Machine-learning estimates, not calculations

1. Pm-3m Cu3Au(111) on P63mc BeO(0001)B: surrogate r²SCAN+rVV10 (remark: this method failed a lab check: work of separation) work of separation (WoS) 1.16 J m-2